Task: estimate the ML-r²SCAN+U result for CuAu2V3O12 [C2/c].
Answer: formation enthalpy -1.42 eV atom⁻¹

Q: What does ML-r²SCAN give for a (111)-oriented tetragonal C3Co2MoScTi surface [No. 99]?
A: The surface energy σ is 2.02 J/m².

Task: estimate the ML-r²SCAN result for cubic CuP15Sc16 [No. 229].
Answer: formation enthalpy -1.59 eV atom⁻¹

Task: estimate the ML model of the study of adsorption in HSE06 (starting from r²SCAN's structures) result for a (120)-oriented orthorhombic C2MgN2Si3 surface [No. 31].
Answer: DFT-HSE06 adsorption energy of atomic hydrogen -1.07 eV

Q: What does ML-HSE06 on a learned potential's paths give for O migration by the vacancy mechanism in Li4PbPdO6 [C2] (charge: -2, path: the easiest)?
A: The migration barrier is 0.97 eV.

Task: estimate the ML-r²SCAN result for BaHf2MgTi3Nb12 [Cmcm].
Answer: formation enthalpy 0.07 eV atom⁻¹

Q: What does ML-r²SCAN with hybrid band edges give for a 1L-WS2 channel with an amorphous Y0.7P0.3O1.8 dielectric (remark: a learned potential made the glass; this method failed a lab check)?
A: The conduction band lineup (Y0.7P0.3O1.8 measured from WS2) is 3.13 eV.

Q: What does ML-r²SCAN with HSE06 band edges give for Tm at the Ca position in trigonal Ca2MgO3 [No. 164] (remark: further charges may be stable; 4f levels left out)?
A: The charge-state transition level (+/0) referenced to the VBM is 5.63 eV.

Q: What does ML-r²SCAN+rVV10 give for two-layer AuSbP2Se6 (bulk space group 148) (remark: this method failed a lab check)?
A: The interlayer separation energy is 0.276 J/m².

Task: estimate the ML-HSE result for CsPaAs2O6 [R-3].
Answer: estimated E_gap 4.30 eV

Task: estimate the ML-r²SCAN with HSE06 band edges result for the Sc vacancy in orthorhombic F7PdScZn [No. 35] (remark: further charges may be stable).
Answer: charge-state transition level (+/0) referenced to the VBM 0.63 eV

Q: What does ML-HSE give for monoclinic Na2S6Sc2U [No. 12]?
A: The estimated E_gap is 2.52 eV.

Q: What does ML-r²SCAN give for orthorhombic Ac2BaO7Sc2 [No. 62]?
A: The shear modulus μ is 72 GPa.

Task: estimate the ML-r²SCAN and r²SCAN+rVV10 result for Cs2BaTi2CdTe7 [Cc].
Answer: electronic dielectric constant 6.50

Task: estimate the ML-HSE06 on a learned potential's paths result for O vacancy (V_O) diffusion in orthorhombic Ni3O5Sr2 [No. 65] (ion charge: -2, path: the easiest).
Answer: migration barrier 1.01 eV

Q: What does ML-r²SCAN give for orthorhombic CoGa5Sc6 [No. 65]?
A: The plasma frequency ω_p is 2.45 eV.